Properties predicted by machine learning for known or invented materials.

ML-r²SCAN run on orthorhombic In8Ga6Co6GeIr6 in Cmmm, #65 finished: interband imaginary permittivity ε″ at 3 eV = 12